1. HfTaB2 (Amm2, no. 38): ML-r2SCAN estimated band gap 0.00 eV